Machine-learning estimates, not calculations

At the estimated HSE06 level, the Y–S complex (Y_Hf–S_O) in monoclinic HfO2 (P2_1/c, #14) (remark: shallow levels aren't counted) shows a transition level ε(7+/5+) measured from the VBM of 0.54 eV.